Predictions of a model fitted to DFT for possibly hypothetical materials

Compound	Space group	Case	Method	Lattice thermal diffusivity [mm²/s]
NaCdF3	R3c	T/K = 300	ML-r²SCAN	0.96
CsSbO3	Fd-3m	at 300 K	ML-r²SCAN	1.81
SrLiMn3P3	Pnma	T/K = 300	ML-r²SCAN	2.03
RbLiEuTaO5	P4/nmm	T/K = 300	ML-r²SCAN	1.46